ML estimates:

ML-r2SCAN meta-GGA run on Mn14CoZn (Cmmm) finished: mass per unit volume = 6.70 g/cm³
ML-r2SCAN+rVV10 run on Ba4Sb (R-3m) finished: mass per unit volume = 3.90 g/cm³
ML-r2SCAN meta-GGA run on NiCoSi2 (P42/mnm) finished: mass per unit volume = 6.35 g/cm³
ML-r2SCAN meta-GGA run on Ca5ScSiSn2 (P-3m1) finished: mass per unit volume = 3.22 g/cm³
ML-r2SCAN+rVV10 run on Y4B4O11 (P1) finished: mass per unit volume = 4.37 g/cm³
ML-r2SCAN meta-GGA run on Sc2Mn2Ga2C (Pm) finished: mass per unit volume = 5.40 g/cm³
ML-r2SCAN meta-GGA run on Sr2TlVF10 (Pmc21) finished: mass per unit volume = 5.13 g/cm³
ML-r2SCAN meta-GGA run on MnNi6Ir (Fm-3m) finished: mass per unit volume = 10.9 g/cm³
ML-r2SCAN meta-GGA run on Ca3Sn4Pd8Au4 (P42/m) finished: mass per unit volume = 10.0 g/cm³
ML-r2SCAN meta-GGA run on Li2Mn4Ga3 (C2/m) finished: mass per unit volume = 5.57 g/cm³
ML-r2SCAN+U run on Te3O2(BO3) (P21212) finished: mass per unit volume = 5.02 g/cm³
ML-r2SCAN meta-GGA run on Na2SnSe3O12 (C2) finished: mass per unit volume = 3.85 g/cm³
ML-HSE06 hybrid DFT run on K2CoGaO4 (Pc) finished: mass per unit volume = 3.56 g/cm³
ML-r2SCAN+U run on Lu2MgO5 (P42/mbc) finished: mass per unit volume = 7.49 g/cm³
ML-r2SCANh run on ZrO(SO4) (zirconyl sulfate) (C2/c) finished: mass per unit volume = 3.48 g/cm³
ML-r2SCAN+rVV10 run on SrIn2S4 (strontium indium sulfide) (Fddd) finished: mass per unit volume = 4.06 g/cm³
ML-HSE06 hybrid DFT run on Sr7HgSe16F48 (P3) finished: mass per unit volume = 3.89 g/cm³
ML-DFT (PBEsol) run on Hf2Nb3VN6 (P63/mcm) finished: mass per unit volume = 10.0 g/cm³
ML-r2SCAN meta-GGA run on NZP-type SrTi4(PO4)6 finished: mass per unit volume = 3.10 g/cm³
ML-r2SCAN+rVV10 run on Cu9As5O5 (P42/m) finished: mass per unit volume = 6.05 g/cm³
ML-r2SCAN meta-GGA run on Zr4AuSiC2 (P-6m2) finished: mass per unit volume = 7.66 g/cm³
ML-r2SCAN+rVV10 run on C14Mg13N3O8 (P-1) finished: mass per unit volume = 2.83 g/cm³
ML-r2SCAN meta-GGA run on Cu2VAl (P4/mmm) finished: mass per unit volume = 6.70 g/cm³
ML-r2SCAN meta-GGA run on Nb6NiAl2 (P-62m) finished: mass per unit volume = 7.36 g/cm³